Estimated by a model fitted to DFT

When the Cl–N complex (Cl$_{\mathrm{C}}$–N$_{\mathrm{Si}}$) in 4H-silicon carbide (P6$_{3}$mc, no. 186) is calculated with surrogate HSE06, the binding energy of the complex for Cl$_{\mathrm{C}}^{×}$ + N$_{\mathrm{Si}}^{×}$ ⇌ (Cl$_{\mathrm{C}}$-N$_{\mathrm{Si}}$)$^{×}$ (energy released on pairing) is 3.48 eV.

When As on N's site next to Sn on Al's site in wurtzite AlN (P63mc) is calculated with estimated HSE06 (remark: shallow levels aren't counted), the (2+/3+) triple donor level above the valence band is 0.14 eV.

We ran ML-estimated HSE06 on Lu on Ge's site next to interstitial F in α-quartz GeO2 (P3121) (remark: shallow levels aren't counted) and found that its (2-/-) double acceptor level above the valence band is 2.86 eV.

When the Li–N complex (Li$_{\mathrm{i}}$–N$_{\mathrm{i}}$) in cubic magnesium oxide (Fm$\bar{3}$m, no. 225) is calculated with estimated HSE06, the binding energy of the complex for Li$_{\mathrm{i}}^{•}$ + N$_{\mathrm{i}}^{••}$ ⇌ (Li$_{\mathrm{i}}$-N$_{\mathrm{i}}$)$^{•••}$ (energy released on pairing) is -0.59 eV.

When Si on O's site next to a vacancy of Si in α-quartz SiO2 (P3221) is calculated with ML-HSE06 (remark: shallow levels aren't counted), the (2-/-) double acceptor level above the valence band is 5.68 eV.

We ran ML-estimated r²SCAN on Ni interstitial migration in wurtzite gallium nitride (P6$_{3}$mc, no. 186) (q=+1) and found that its migration barrier is 0.79 eV.

When interstitial H next to interstitial O in zinc-blende GaAs (F-43m) is calculated with ML-estimated HSE06, the binding energy of the complex for H$_{\mathrm{i}}$′ + O$_{\mathrm{i}}^{×}$ ⇌ (H$_{\mathrm{i}}$-O$_{\mathrm{i}}$)′ (energy released on pairing) is 0.28 eV.

When the Mo–Sc complex (Mo$_{\mathrm{Al}}$–Sc$_{\mathrm{Al}}$) in corundum (alumina) is calculated with estimated HSE06, the binding energy of the complex for Mo$_{\mathrm{Al}}^{••}$ + Sc$_{\mathrm{Al}}^{×}$ ⇌ (Mo$_{\mathrm{Al}}$-Sc$_{\mathrm{Al}}$)$^{••}$ (energy released on pairing) is 0.14 eV.